formula & space group & method & result \\
\hline
BaSb8Pb4 & I4/mmm, tetragonal & ML-DFT-r2SCAN & ρλ along the most favorable axis 18.2 ×10⁻¹⁶ Ω m² \\
La4AgGa2 & R-3m, rhombohedral & ML-DFT-r2SCAN & Re εr at 633 nm wavelength -0.8 \\
Ru (0001) on CdCN2 (11-20) & - & ML-r2SCAN+rVV10 & minimum interfacial distance 2.14 angstrom \\
Sc4Sb4PdRu2 & Cmme & ML-DFT-r2SCAN & lateral contraction ratio ν 0.310 \\